Approximate values from a learned model

ML-r2SCAN+rVV10 with HSE06 band edges run on ScS(100) [Fm-3m]/Na3P(0001) [P6_3/mmc] stack (remark: this method failed a lab check) finished: ΦBn = -0.1 eV
ML-r2SCAN+rVV10 run on a-Hf29.4La7.9Al2.4O32.6N27.7 (remark: a learned potential made the glass) finished: energy of formation from the elements = -2.8 eV atom⁻¹
ML-HSE06+SOC run on GaAs0.625P0.375/Al0.4375Ga0.5625As0.9375Sb0.0625 heterostructure on a (001) Si0.59Ge0.41 substrate (remark: this method failed a lab check) finished: valence-band edge of GaAs0.625P0.375 above that of Al0.4375Ga0.5625As0.9375Sb0.0625 = -0.1 eV
ML-r²SCAN run on SrAl7Ni3Sn2 (Amm2) finished: plasma frequency = 3.9 eV